| Formula | Case | Theory | Remark | Result |
|---|---|---|---|---|
| BaTi0.5Ge0.5O3/SrHf0.25Sn0.75O3 on BiScO3(001) | - | an ML model of a dielectric-dependent hybrid+SOC | this method failed a lab check | valence-band edge of the first layer above that of the second layer 0.77 eV |
| Pt | isolated Cu solute atom | ML-DFT-r2SCAN | - | ΔH_sol (elemental solute reference) -0.45 eV |